Estimates, from a fitted model

Columns: ML-estimated thermal conductivity κ [W/(m K)]; ML-estimated characteristic Debye temperature [kelvin]; ML-estimated hardness [HV]
TlCu1.8Fe0.2Se2: 1.63 159 128
ZnSnP1.13As0.87: 3.40 316 571
SnPt3P7: 12.0 400 1049
titanium orthosilicate: 6.1 727 1534
YCeSe2O: 1.54 259 404
Eu2Pt12S9O6: 3.27 213 521
SrTm2Te4: 1.21 184 191
Ta3Y4HO14: 1.49 479 1070